Estimates for ideal, clean interfaces

ML-estimated r²SCAN+rVV10 predicts that Cmcm ZrSi(001) on Fd-3m Gd2Ti2O7(110) (remark: this method failed a lab check: work of separation) has a W_sep of 1.73 J m-2.
ML-estimated r²SCAN+rVV10 gives FeB-type TiB(001)/rutile-type IrO2(110) a W_sep of 6.46 J m-2.
ML-estimated r²SCAN+rVV10 predicts that Pnma NiSi(001) on F-43m BeS(100) (remark: this method failed a lab check: work of separation) has a W_sep of 1.54 J m-2.
ML-estimated r²SCAN+rVV10 predicts that orthorhombic PtGe2(010)/tetragonal BaSrTi2O6(110) [perovskite (100)] (remark: this method failed a lab check: work of separation) has a W_sep of 1.11 J m-2.
ML-estimated r²SCAN+rVV10 predicts that cubic La(100)/hexagonal Hf(10-10) has a W_sep of 2.61 J m-2.
ML-estimated r²SCAN+rVV10 gives face-centered cubic Pt(111)/trigonal Ac2O3(0001) (remark: this method failed a lab check: work of separation) a W_sep of 2 J m-2.
ML-estimated r²SCAN+rVV10 gives cubic LaMg(100)/cubic Co2MnSi(111) a W_sep of 3.24 J m-2.
ML-estimated r²SCAN+rVV10 predicts that cubic GaN(110)/trigonal Tm2O2S(0001) has a W_sep of 1.47 J m-2.
ML-estimated r²SCAN+rVV10 predicts that distorted antiperovskite Ca3AsN(100)/cubic BAs(110) has a W_sep of 0.74 J m-2.
ML-estimated r²SCAN+rVV10 gives I4/m Nb5Te4(100) on Pnma HfSi(001) a W_sep of 1.3 J m-2.
ML-estimated r²SCAN+rVV10 gives cubic Rb2S(110)/rhombohedral NdAlO3(01-12) a W_sep of 1.03 J m-2.
ML-estimated r²SCAN+rVV10 gives orthorhombic CaBr2(100)/tetragonal SrAu2O4(112) a W_sep of 1.11 J m-2.